Surrogate-model predictions

surrogate HSE06 gives interstitial Fe beside Li in place of one Y atom in cubic Y2O3 in Ia-3 (remark: shallow levels aren't counted) an energy of the +2/+1 transition above the valence band top of 0.56 eV.
ML-estimated HSE06 gives a nearest-neighbor pair of a nickel interstitial and germanium on the lanthanum site in rhombohedral LaAlO3 in R-3c (remark: shallow levels aren't counted) a ε(-1/-3) referenced to the valence band edge of 4.72 eV.